All values below are estimates from a machine-learned model of what the named method would give, not calculations or measurements. Some random noise has been added.

In this work, the best-site segregation energy for zinc at a site normally held by Si at the buried interface of TiB2-covered Si(111) (remark: an idealized interface) at the surrogate r2SCAN meta-GGA level is about -1.96 eV.
The surrogate r2SCAN meta-GGA result for the interface segregation energy (lowest-energy interface site minus semiconductor bulk site) of the TiAl3 (D022)/Si(100) heterointerface hosting the sodium interstitial (remark: an idealized interface) is -0.4 eV.
The surrogate r2SCAN meta-GGA functional places the solute segregation energy (energy with the dopant at its preferred interface site less that with it in the semiconductor) for bismuth occupying one Ge site at the interface that Ge(110) forms with ZrC (remark: an idealized interface) at -1.3 eV.
For substitutional carbon placed at the WGe2-on-Si(111) interface (remark: an idealized interface), surrogate r2SCAN meta-GGA gives the segregation energy per atom (most stable interface position minus a position inside the semiconductor) as about -0.75 eV.
Note on selenium at a site normally held by Ge at an interface site in the Gd3Si5/Ge(100) stack (remark: an idealized interface): bulk-to-interface segregation energy with surrogate r2SCAN meta-GGA is -4.2 eV.
At the surrogate r2SCAN meta-GGA level, the dopant segregation energy (best interface site relative to the semiconductor interior, negative if the interface is preferred) for one lithium atom in an interstitial position at an interface site in the Zn (hcp)/Si(111) stack (remark: an idealized interface) is -0.51 eV.
We consider an extra hydrogen atom between lattice sites at the interface of Si(110) with an overlayer of EuSi2 (remark: an idealized interface), for which the surrogate r2SCAN meta-GGA best-site segregation energy (interface minus semiconductor interior) is -2.14 eV.
Checked the surrogate r2SCAN meta-GGA dopant segregation energy (best interface site relative to the semiconductor interior, negative if the interface is preferred) for an interface between RhO2 and Si(110) containing a substitutional antimony atom (remark: an idealized interface) and got -2.0 eV.
The surrogate r2SCAN meta-GGA prediction for the interface segregation energy (referenced to the dopant inside the semiconductor, negative if the best interface site attracts it) of vanadium at an interstitial site at the HfO2/Si(100) interface (remark: an idealized interface; a learned potential made the glass) is 0.0 eV.
For a system consisting of one fluorine atom in an interstitial position where Ta3Sn meets Si(110) (remark: an idealized interface), the surrogate r2SCAN meta-GGA bulk-to-interface transfer energy (dopant energy at the best interface site minus that in the semiconductor) is -0.8 eV.
Checked the surrogate r2SCAN meta-GGA best-site segregation energy (interface minus semiconductor interior) for phosphorus substituting for Ge at an interface site in the Pt2Ge/Ge(100) stack (remark: an idealized interface) and got -1.5 eV.
Using surrogate r2SCAN meta-GGA, we find that the minimum segregation energy (interface minus semiconductor interior, at the most favourable site) for a single magnesium atom replacing Si at the plane of contact between VIr (relaxed from COD 2310206) and Si(100) (remark: an idealized interface) is about -3.8 eV.
